# Learned estimates of DFT results for possibly hypothetical materials (not calculations)

Q: What does ML-r2SCAN give for orthorhombic HgNa2S2 in Ibam, No. 72?
A: The electron band mass is 0.36 mₑ.

Task: estimate the ML model of the study of adsorption in HSE06 (starting from r²SCAN's structures) result for a (310)-oriented surface of tetragonal ordered Ba0.2Sr0.8O in I4/m, No. 87.
Answer: adsorption energy E_ads of OH calculated with the HSE06 hybrid functional 1.28 eV